Yb2ZrN in Cm, #8, neutral ytterbium vacancy, Yb-rich limit | ML-r²SCAN | unrelaxed formation energy 2.5 eV
Sr2PrO4 in Pbam, neutral O vacancy, O-rich | ML-r²SCAN | unrelaxed formation energy 1.6 eV
La2Dy2RuHg2 in C2/m, neutral La vacancy, La-rich | ML-r²SCAN | unrelaxed formation energy 2.9 eV
Nb2Ba4O9 in P6_3/m, #176, neutral oxygen vacancy, O-rich limit | ML-r²SCAN | unrelaxed formation energy 6 eV
BeZn7O8 in Cm, neutral Be vacancy, Be-rich | ML-r²SCAN | unrelaxed formation energy 10 eV
IrSi (iridium monosilicide) in Cmcm, #63, neutral iridium vacancy, Ir-rich limit | ML-r²SCAN | unrelaxed formation energy 2.2 eV
AuPt in Pm-3m, #221, neutral platinum vacancy, Pt-rich limit | ML-r²SCAN | unrelaxed formation energy 0.8 eV
CuMnTi in P-62m, #189, neutral manganese vacancy, Mn-rich limit | ML-r²SCAN | unrelaxed formation energy 1.6 eV
SrSiTeO6 in P-6c2, #188, neutral oxygen vacancy, O-rich limit | ML-r²SCAN | unrelaxed formation energy 4.4 eV
CuAl2O10Se3 in Pmna, #53, neutral copper vacancy, Cu-rich limit | ML-r²SCAN | unrelaxed formation energy 4.3 eV
IrCu3 in P6_3/mmc, #194, neutral iridium vacancy, Ir-rich limit | ML-r²SCAN | unrelaxed formation energy 1.4 eV
V3Te4 in C2/m, #12, neutral tellurium vacancy, Te-rich limit | ML-r²SCAN | unrelaxed formation energy 2.9 eV
Bi3Ti3Pa3As4 in Fm-3m, #225, neutral titanium vacancy, Ti-rich limit | ML-r2SCAN+rVV10 | unrelaxed formation energy 1.8 eV
ScZrGe in I4/mmm, #139, neutral germanium vacancy, Ge-rich limit | ML-r²SCAN | unrelaxed formation energy 4.0 eV
SnHgCsSe3 in C2/m, #12, neutral cesium vacancy, Cs-rich limit | ML-r2SCAN+rVV10 | unrelaxed formation energy 4.2 eV
In6HfY in P4/mmm, #123, neutral indium vacancy, In-rich limit | ML-r²SCAN | unrelaxed formation energy 0.8 eV
Ba2Ge in Pnma, #62, neutral barium vacancy, Ba-rich limit | ML-r²SCAN | unrelaxed formation energy 2.7 eV
SnAlSr in I4_1md, #109, neutral aluminum vacancy, Al-rich limit | ML-r²SCAN | unrelaxed formation energy 0.8 eV
OPmSmZn in P4mm, neutral Sm vacancy, Sm-rich | ML-r²SCAN | unrelaxed formation energy 2.8 eV
BGa7Sb8 in F-43m, #216, neutral antimony vacancy, Sb-rich limit | ML-r2SCAN+rVV10 | unrelaxed formation energy 3.4 eV
V24Al7YO72 in P-1, #2, neutral oxygen vacancy, O-rich limit | ML-r²SCAN | unrelaxed formation energy 4.8 eV
AgGdCaF6 in P-6, #174, neutral silver vacancy, Ag-rich limit | ML-r²SCAN | unrelaxed formation energy 1.6 eV
Ga4Zr5 in P6_3/mcm, #193, neutral zirconium vacancy, Zr-rich limit | ML-r²SCAN | unrelaxed formation energy 3.1 eV
LuTl2KF6 in I4/m, #87, neutral lutetium vacancy, Lu-rich limit | ML-r²SCAN | unrelaxed formation energy 19 eV
Au6DyLaC6 in P2/m, #10, neutral gold vacancy, Au-rich limit | ML-r²SCAN | unrelaxed formation energy 1.2 eV
Fe2Nb4P in Fd-3m, #227, neutral niobium vacancy, Nb-rich limit | ML-r²SCAN | unrelaxed formation energy 2.8 eV
BiLa5As4 in R-3m, #166, neutral lanthanum vacancy, La-rich limit | ML-r²SCAN | unrelaxed formation energy 6 eV
ordered Mg0.25Zn0.75O in P-43m, #215, neutral oxygen vacancy, O-rich limit | ML-r²SCAN | unrelaxed formation energy 4.9 eV
Zn2HgSnTe4 in I-42m, neutral Te vacancy, Te-rich | ML-r²SCAN | unrelaxed formation energy 2.9 eV
LaNaTiO4 in P4/nmm, neutral O vacancy, O-rich | ML-r²SCAN | unrelaxed formation energy 6 eV
B4AlSb5 in R3m, #160, neutral boron vacancy, B-rich limit | ML-r2SCAN+rVV10 | unrelaxed formation energy 1.7 eV
CaNi2P2 in I4/mmm, neutral P vacancy, P-rich | ML-r²SCAN | unrelaxed formation energy 3.1 eV